Machine-learning estimates for known or invented materials (not first-principles results):

Crystal, Space group, Case, Method, Remark, Result
GaPd4Rh7, P-1, -, ML-r2SCAN, -, bandgap calculated with spin–orbit coupling (SOC) 0.00 eV
BaFeLa2S5(112) surface, I4/mcm, from the bulk band edges, ML-r2SCAN, -, conduction band minimum below the vacuum level 3.91 eV
Zn2RuO5, Pmma, -, ML-r2SCAN, -, K/μ 2.74
CGe5N4, R-3m, -, ML-r2SCAN+rVV10, -, total magnetic moment per atom 0.000 Bohr magnetons per atom
FO3ScSr2, P4/nmm, -, ML-r2SCAN + SOC, -, coefficient α of the SOC-induced valence-band spin splitting 0.0000 eV Å
AuSr2Zn7, P-4m2, -, ML-r2SCAN, -, transverse elastic wave velocity vt 1.56 km/s
Mg2V3Cd4Si8Pd21, Immm, -, ML-r2SCAN, -, V/N 15.3 Å^3/atom
Na3NpO8, Cmcm, -, ML-r2SCAN, -, cohesive energy Ec 4.22 eV per atom
LaRuSn2, Immm, -, ML-r2SCAN, -, T_lum (film thickness 10 nm) 27.9 %
Ba3YRh2O9, R-3m, -, ML-r2SCAN, -, total DOS at the Fermi energy 0.317 per eV per atom
NbV2C, R32, -, ML-r2SCAN, -, transverse elastic wave velocity vt 3.76 km/s
NiAlBP metallic glass (atomic ratio Ni:Al:B:P = 43:32:19:6), -, -, ML-r2SCAN, a learned potential made the glass, mean number of nearest neighbours 11.2